Estimated by a model fitted to DFT

monoclinic HfO2 (P21/c), N on O's site next to Na on Hf's site; surrogate DFT-HSE06 (remark: shallow levels aren't counted); (+/2+) defect level above the top of the valence band: 1.52 eV